Machine-learning estimates, not calculations

At the ML-r2SCAN level, Ge_i diffusion in gallium phosphide (doubly positive) shows a migration barrier of 1.39 eV.
According to ML-r2SCAN, In migration by the interstitial mechanism in Si (Fd-3m) (diamond-cubic, charge -1) has a migration barrier of 0.9 eV.
According to ML-estimated HSE06, Ni migration by the interstitial mechanism in GaN (P63mc) (wurtzite, charge +1) has a migration barrier of 0.86 eV.
According to estimated HSE06, Si migration by the interstitial mechanism in YOF (R-3m) (rhombohedral, charge +4) has a migration barrier of 2.04 eV.
According to estimated r2SCAN, Ge_i diffusion in hexagonal tungsten diselenide (P63/mmc) (bulk 2H, net charge 0) has a migration barrier of 1.05 eV.
At the ML-predicted HSE06 level, Ta_i diffusion in tetragonal titanium dioxide (P42/mnm) (rutile, net charge +5) shows a migration barrier of 1.31 eV.
According to surrogate HSE06, Pt migration by the interstitial mechanism in SiO2 (P3221) (α-quartz, charge +1) has a migration barrier of 0.6 eV.
At the ML-predicted r2SCAN level, diffusion of Si-site Mn via Si vacancies in cubic silicon carbide (F-43m) (3C, doubly positive) shows a migration barrier of 5.78 eV.
According to ML-estimated r2SCAN, B_i diffusion in rhombohedral LAO (R-3c) (rhombohedral, singly positive) has a migration barrier of 1.61 eV.
At the ML-estimated r2SCAN level, Al migration by the interstitial mechanism in In2O3 (Ia-3) (bixbyite, charge +1) shows a migration barrier of 1.29 eV.
At the surrogate r2SCAN level, Sn_i diffusion in cubic calcium fluoride (Fm-3m) (fluorite-type, doubly positive) shows a migration barrier of 1.76 eV.
At the ML-r2SCAN level, Sb_i diffusion in tetragonal tin monoxide (P4/nmm) (tetragonal, triply positive) shows a migration barrier of 1.16 eV.
According to surrogate r2SCAN, Cu migration by the interstitial mechanism in Al2O3 (C2/m) (θ-phase, charge +2) has a migration barrier of 0.29 eV.
According to surrogate r2SCAN, diffusion of Ti-site Lu via Ti vacancies in cubic titanium carbide (Fm-3m) (rock-salt) has a migration barrier of 4.57 eV.
According to estimated r2SCAN, Sn_i diffusion in cubic YAG (Ia-3d) (garnet, net charge 0) has a migration barrier of 0.66 eV.
At the estimated r2SCAN level, P_i diffusion in orthorhombic hafnia (Pca21) (polar orthorhombic, singly positive) shows a migration barrier of 1.1 eV.
At the ML-estimated r2SCAN level, In migration by the interstitial mechanism in LiTaO3 (R3c) (rhombohedral, charge +3) shows a migration barrier of 2.44 eV.
According to ML-estimated HSE06, Co_i diffusion in cubic scandia (Ia-3) (bixbyite, doubly positive) has a migration barrier of 1.57 eV.
At the ML-estimated r2SCAN level, vanadium migration by the vacancy mechanism in Cu (Fm-3m) (fcc, on Cu's site, paired with a vacancy of Cu) shows a migration barrier of 0.78 eV.
According to ML-r2SCAN, Ti migration by the vacancy mechanism in CdTe (F-43m) (zinc-blende, on Cd's site, paired with a vacancy of Cd, charge 0) has a migration barrier of 1.29 eV.
At the surrogate r2SCAN level, Br migration by the interstitial mechanism in BeO (P63mc) (wurtzite, charge -1) shows a migration barrier of 1.89 eV.
According to ML-estimated HSE06, Bi_i diffusion in tetragonal ordered In0.5Ga0.5As (P-4m2) (ordered zinc-blende, singly positive) has a migration barrier of 0.83 eV.
At the ML-r2SCAN level, diffusion of Ti-site Ca via Ti vacancies in hexagonal titanium (P63/mmc) (hcp) shows a migration barrier of 0.93 eV.
According to estimated HSE06, Si_i diffusion in germanium (singly positive) has a migration barrier of 0.73 eV.